Learned estimates of DFT results for known or invented materials (not first-principles results)

formula & theory & remark & conduction band lineup (second layer measured from the first layer) [eV] \\
\hline
ZnCdSe (62.5% Zn)/InAlAs (56.25% In), strained to InP (001) & ML-HSE06 with spin–orbit coupling & this method failed a lab check & 0.15 \\
In$_{0.1875}$Ga$_{0.8125}$As$_{0.1875}$P$_{0.8125}$/In$_{0.25}$Al$_{0.0625}$Ga$_{0.6875}$P, strained to GaAs (001) & ML-HSE06 with spin–orbit coupling & this method failed a lab check & 0.01 \\
SiGe (28.125% Ge)/SiGe (75% Ge), strained to Si (001) & ML-HSE06 with spin–orbit coupling & this method failed a lab check & 0.18 \\
ZnCdSe (6.25% Zn)/Zn$_{0.4375}$Cd$_{0.5625}$S$_{0.5}$Te$_{0.5}$, strained to Zn$_{0.125}$Cd$_{0.875}$Se (001) & ML-HSE06 with spin–orbit coupling & this method failed a lab check & 0.53 \\